{"formula": "Pt3Cu5", "sg": "Cmmm", "xc": "ML-DFT (r2SCAN)", "heat of formation [eV atom⁻¹]": -0.14}